Surrogate-model predictions

Crystal, Functional, Work of separation W_sep [J/m2]
Rb2TeCl6(100) with a P2O5(100) overlayer, estimated r²SCAN+rVV10, 0.19
HfPdSn(100) with a Ca4P2O(001) overlayer, estimated r²SCAN+rVV10, 1.9